Surrogate-model predictions

NiSb(10-10) on a CaPtF6(01-12) substrate | estimated r²SCAN+rVV10 (remark: this method failed a lab check: work of separation) | work of separation: 0.49 J/m^2
Fm-3m CdF2(110) on P4mm BaTiO3(100) | estimated r²SCAN+rVV10 | work of separation: 1.57 J/m^2
Nb3S4(10-10) on a Ta2N(10-10) substrate | estimated r²SCAN+rVV10 | work of separation: 2.09 J/m^2
Pt(111) on a LaOBr(001) substrate | estimated r²SCAN+rVV10 (remark: this method failed a lab check: a work of adhesion's change between two substrates) | work of separation: 0.55 J/m^2
Li(110) on a MgO(001) substrate | estimated r²SCAN+rVV10 (remark: this method failed a lab check: a work of adhesion's change between two substrates) | work of separation: 0.76 J/m^2
Al(111) on a NiSb(10-11) substrate | estimated r²SCAN+rVV10 | work of separation: 2.45 J/m^2
PdTe2(0001) on a Ta2GaC(0001) substrate | estimated r²SCAN+rVV10 | work of separation: 2.74 J/m^2
P63/m Ti3Se4(11-20) on P63/m Nb3Se4(11-20) | estimated r²SCAN+rVV10 | work of separation: 1.7 J/m^2
HfTe2(0001) on a SiTe2(0001) substrate | estimated r²SCAN+rVV10 | work of separation: 0.36 J/m^2
YPt2(100) on a CaWO4(001) substrate | estimated r²SCAN+rVV10 (remark: this method failed a lab check: work of separation) | work of separation: 1.39 J/m^2
P63/mcm Sc5Si3(10-10) on I4mm BaSrTi2O6(100) [perovskite (110)] | estimated r²SCAN+rVV10 (remark: this method failed a lab check: work of separation) | work of separation: 2.55 J/m^2
ZrN(100) on a Co2Si(100) substrate | estimated r²SCAN+rVV10 | work of separation: 4.14 J/m^2
YH2(111) on an AlN(0001)B substrate | estimated r²SCAN+rVV10 (remark: this method failed a lab check: work of separation) | work of separation: 2.15 J/m^2
P4/mmm MnIr(101) on Fd-3m Ge(100) | estimated r²SCAN+rVV10 (remark: this method failed a lab check: work of separation) | work of separation: 2.73 J/m^2
P-4m2 InGaP2(001) [zincblende (100)] on P-43m Cu3TaSe4(100) | estimated r²SCAN+rVV10 | work of separation: 0.87 J/m^2
Cu(111) on an AlGaAs2(100) [zincblende (110)] substrate | estimated r²SCAN+rVV10 (remark: this method failed a lab check: work of separation) | work of separation: 1.74 J/m^2
P63/mcm Y5Ge3(10-10) on P42/mnm GeO2(100) | estimated r²SCAN+rVV10 (remark: this method failed a lab check: work of separation) | work of separation: 3.11 J/m^2
LaPd3(100) on a CuGaTe2(110) substrate | estimated r²SCAN+rVV10 (remark: this method failed a lab check: work of separation) | work of separation: 1.85 J/m^2
Pt(100) on a BaMg2As2(0001) substrate | estimated r²SCAN+rVV10 (remark: this method failed a lab check: work of separation) | work of separation: 2.65 J/m^2
YbIn(110) on a ZrW2(110) substrate | estimated r²SCAN+rVV10 | work of separation: 3.22 J/m^2
PdTe2(0001) on a tetragonal MoO2(100) substrate | estimated r²SCAN+rVV10 | work of separation: 0.45 J/m^2
ZrSi2(001) on a PbSe(110) substrate | estimated r²SCAN+rVV10 (remark: this method failed a lab check: work of separation) | work of separation: 0.97 J/m^2
TbTe(100) on a TbHg(100) substrate | estimated r²SCAN+rVV10 | work of separation: 1.54 J/m^2
Nb5Ge3(101) on a ThRh3(111) substrate | estimated r²SCAN+rVV10 | work of separation: 3.94 J/m^2